Calculated results with some random noise added

V_{O}–W_{Hf} in baddeleyite-type hafnium dioxide was studied in approximate hybrid DFT (HSE06), where its Eb (W_{Hf}^{0} + V_{O}^{0} ⇌ (W_{Hf}-V_{O})^{0}, isolated defects minus complex) equals 1.12 eV. Within approximate hybrid DFT (HSE06), S_{N}–Mn_{Ga} in gallium mononitride is found to have an Eb (neutral defects, isolated defects minus complex) of 2.55 eV.